{"formula": "RhZrTaO6", "sg": "P312", "xc": "ML-PBE0", "ε_inf": 5.3}
{"formula": "NiInSO₆", "sg": "P-1", "xc": "ML-HSE06", "ε_inf": 4.2}